Estimates, from a fitted model

Product: RbGaAlV2HO9
ML-estimated bulk modulus: 62 GPa